{"formula": "Li on a c-BN(110) substrate", "xc": "ML-r2SCAN with HSE06 band edges", "remark": "this method failed a lab check", "n-type Schottky barrier [eV]": 1.9}
{"formula": "MgRh on GaAs(001)", "xc": "ML-r2SCAN with HSE06 band edges", "remark": "this method failed a lab check", "n-type Schottky barrier [eV]": 0.6}
{"formula": "ScCo on a Si(001) substrate", "xc": "ML-r2SCAN with HSE06 band edges", "remark": "this method failed a lab check", "n-type Schottky barrier [eV]": 0.2}
{"formula": "Er3Si5 on a GaN(000-1) substrate", "xc": "ML-r2SCAN with HSE06 band edges", "remark": "this method failed a lab check; 4f levels left out", "n-type Schottky barrier [eV]": 0.0}
{"formula": "VZn3 on GaP(110)", "xc": "ML-r2SCAN with HSE06 band edges", "remark": "this method failed a lab check", "n-type Schottky barrier [eV]": 1.2}
{"formula": "YSb on a diamond(111) substrate", "xc": "ML-r2SCAN with HSE06 band edges", "remark": "this method failed a lab check", "n-type Schottky barrier [eV]": 4.0}
{"formula": "ScNi2 on GaN(10-10)", "xc": "ML-r2SCAN with HSE06 band edges", "remark": "this method failed a lab check", "n-type Schottky barrier [eV]": 1.1}
{"formula": "Ti2AlN on a SiGe(110) substrate", "xc": "ML-r2SCAN with HSE06 band edges", "remark": "this method failed a lab check", "n-type Schottky barrier [eV]": 0.5}
{"formula": "AuCu3 on a Ga2AsSb(001) substrate", "xc": "ML-r2SCAN with HSE06 band edges", "remark": "this method failed a lab check", "n-type Schottky barrier [eV]": 0.2}
{"formula": "TaSn2 on a 3C-SiC(001) substrate", "xc": "ML-r2SCAN with HSE06 band edges", "remark": "this method failed a lab check", "n-type Schottky barrier [eV]": 0.4}
{"formula": "Be5Au on O-terminated diamond(111)", "xc": "ML-r2SCAN with HSE06 band edges", "remark": "this method failed a lab check", "n-type Schottky barrier [eV]": 2.5}
{"formula": "Ir on a H-terminated diamond(111) substrate", "xc": "ML-r2SCAN with HSE06 band edges", "remark": "this method failed a lab check", "n-type Schottky barrier [eV]": 4.8}
{"formula": "Sn4As3 on InGaAs2(110)", "xc": "ML-r2SCAN with HSE06 band edges", "remark": "this method failed a lab check", "n-type Schottky barrier [eV]": 0.0}
{"formula": "VGe2 on a ZnS(001) substrate", "xc": "ML-r2SCAN with HSE06 band edges", "remark": "this method failed a lab check", "n-type Schottky barrier [eV]": 1.3}
{"formula": "Pd2B on an InGaP2(001) substrate", "xc": "ML-r2SCAN with HSE06 band edges", "remark": "this method failed a lab check", "n-type Schottky barrier [eV]": 0.9}
{"formula": "La3In on a ZnO(000-1) substrate", "xc": "ML-r2SCAN with HSE06 band edges", "remark": "this method failed a lab check", "n-type Schottky barrier [eV]": -0.2}